Machine-learning estimates, not calculations

{"formula": "film of TmTl(110) (Pm-3m) on LuRh2(111) (Fd-3m)", "xc": "ML-estimated r2SCAN+rVV10", "work of separation [J/m²]": 3.32}
{"formula": "Cmcm NiB(010) on P6222 TaGe2(0001)", "xc": "ML-estimated r2SCAN+rVV10", "work of separation [J/m²]": 2.78}